Machine-learning estimates, not calculations

[ML-r2SCAN+rVV10] rhombohedral MoB₂(101̄4)/trigonal Ag₂F(011̄1): interface separation energy = 1.9 J m-2